formula & space group & method & density of states effective mass of holes [mₑ] \\
\hline
CdLiN & P3 & ML-r2SCAN & 2.82 \\